## Co<sub>5</sub>Zn<sub>2</sub>SiB<sub>2</sub> [P1, #1]
ML-DFT (r2SCAN) results
shear modulus: 102 GPa

## Ca<sub>2</sub>Zn<sub>2</sub>Al [C2/m, #12]
ML-DFT (r2SCAN) results
shear modulus: 23.5 GPa

## La10Mg14Al28NiPt8 [Fmm2]
ML-DFT (r2SCAN) results
shear modulus: 50 GPa

## Ba<sub>2</sub>CuTe<sub>3</sub> [P1, #1]
ML-DFT (r2SCAN) results
shear modulus: 12.7 GPa

## Nb2OS2 [I4/mmm]
ML-r2SCAN+rVV10 results
shear modulus: 43.7 GPa

## BiSbRuO6 [Ibam]
ML-DFT (r2SCAN) results
shear modulus: 78 GPa

## Ta<sub>4</sub>MoAu<sub>2</sub>S<sub>11</sub> [R3m, #160]
ML-r2SCAN+rVV10 results
shear modulus: 28.5 GPa

## Ni<sub>13</sub>Pd<sub>3</sub> [Amm2, #38]
ML-DFT (r2SCAN) results
shear modulus: 82 GPa